Estimates, from a fitted model

Columns: ML-estimated in-plane lattice constant [ångströms]; ML-estimated thermal conductivity [W/(m K)]; ML-estimated enthalpy of formation ΔH_f [eV/atom]
ZnAs4Rh6 (P-6m2): 6.8, 8.5, -0.52
In2Cd5Se8 (F-43m): 6.8, 2.71, -0.68
GaMoB (P4/nmm): 3.85, 27.6, -0.36
Pt13Lu (Fm-3c): 7.5, 34.8, -0.20
Zn0.6Mg0.4Se (P63mc): 4.11, 3.61, -1.12
CsAs4BrO6 (P6/mmm): 5.40, 1.99, -1.45
Fe6HoB6 (P6/mmm): 6.7, 15.1, -0.41
BeH12TeO9 (R3): 9.1, 1.24, -1.20